Estimates from a network trained on simulations for materials that may not exist (not simulated directly)

Task: estimate the ML-r2SCAN result for a (113)-oriented surface of orthorhombic V4FeRu3 (Pmmm).
Answer: WF 4.32 eV

Task: estimate the ML-r2SCAN+rVV10 result for a (21-30)-oriented surface of hexagonal Ti2Os3Si (P63/mmc).
Answer: WF 4.43 eV

Task: estimate the ML-r2SCAN result for the (010) surface of Ti2NbC3 (Pnma).
Answer: WF 3.88 eV

Task: estimate the ML-r2SCAN result for the (314) surface of SbTa3Os4 (I4/mmm).
Answer: WF 4.34 eV